About these data: all values are estimated by a machine-learned model of the named method and are neither calculated nor measured. Some random noise has been added.

For SiGe containing interstitial Fe and Ru occupying one Si site as nearest neighbours, surrogate HSE06 gives the binding energy (neutral pair relative to its separate neutral parts, positive if bound) as 1.22 eV.
Entry for the Re(0001)/TiC(110) (rock salt structure) junction incorporating C at a coverage of 0.90 ML (remark: this method has passed no lab check, and failed one on pairs that react): surrogate r2SCAN+rVV10 separation energy per unit area (after relaxation, impurity kept on the side that minimizes the energy) = 4.3 J/m².
Property: work of separation (relaxed, with the impurity staying on whichever surface gives the lower energy); system: an interface holding 8.3 Al atoms per square nanometre between K(110) and YB6(111) (calcium hexaboride structure) (remark: this method has passed no lab check, and failed one on pairs that react); surrogate r2SCAN+rVV10 value: 1.1 J/m2.
Q: What is the surrogate r2SCAN segregation energy for an extra C atom between lattice sites at the interface of NbPt2 on Si(111) (remark: an idealized interface)? A: -1.5 eV.
We consider a defect pair in Si with an interstitial Ti atom next to W at a site normally held by Si (remark: all defects neutral), for which the surrogate HSE06 pair binding energy is 2.0 eV.
Note on the interface between Rh(001) and O-ended delafossite-type PdCoO2(0001) containing 1 ML of Ti (remark: this method has passed no lab check, and failed one on pairs that react): relaxed work of separation with surrogate r2SCAN+rVV10 is about 6.9 J/m².
Within surrogate r2SCAN, the bulk-to-interface transfer energy (dopant energy at the best interface site minus that in the semiconductor) for substitutional P at the interface that Si(001) forms with Gd (remark: an idealized interface) comes to about -1.6 eV.
For a single Ta interstitial next to a single Pt interstitial in silicon, the neutral-state binding energy expected from surrogate HSE06 is 0.61 eV.
Based on surrogate HSE06, the neutral binding energy (referenced to the two isolated neutral defects, positive if pairing is favoured) for an interstitial Co atom in the first coordination shell of one Ag atom in an interstitial position in germanium is estimated at 0.72 eV.
